Estimates, from a fitted model

Columns: ML-estimated band gap [eV]; ML-estimated bulk modulus B [GPa]
Sr0.32Eu1.68GeTe4: 1.03, 29.7
CuAl0.27Ga0.73Te2: 1.44, 52
OS: 3.51, 9.1
Eu2CN3: 2.09, 97
Zn2Sn2Sb3P: 0.54, 56
Ba6Ga1.92In0.08HfSe11: 2.05, 37.2
Cs0.6Li0.4YbOs2O6: 0.32, 141
Lu2ZnSe4: 1.86, 65
CsErSm2TeO4: 2.76, 73
CsCu2BO3F2: 2.94, 38.7
Mn0.99Ni0.01PSe3: 2.31, 33.3
Si0.9Ti0.1S2: 2.45, 18.0
SrCdSiO4: 4.57, 101
RbBa1.2Pb0.8Cl5: 4.37, 20.3
Mg5(Al7O13)2: 8.36, 208
CsYS2: 3.89, 46.1
CsPb2Cl4.18Br0.82: 4.25, 16.5
La4(GeS4)3: 2.75, 51
SbV(SeO4)2: 2.64, 42.3
Mn2ZnS5: 1.58, 61
Ca2ScNb0.01Sb0.99O6: 3.72, 160
I-43d Ce3Bi4Pd1.8Pt1.2: 0.05, 82
Al2ZnTe2S4: 2.27, 34.7
PbAsSe3: 1.19, 34.6